Machine-learning estimates, not calculations

compound; theory; work of separation [J/m²]
Ag (111) on a NiAs (10-10) substrate; ML-r2SCAN+rVV10; 1.58